Crystal; Space group; Functional; Estimated absorption onset energy minus bandgap [eV]
Cs6SnCl8; R-3; ML-r2SCAN+rVV10 shifted to the HSE06 gap; 0.02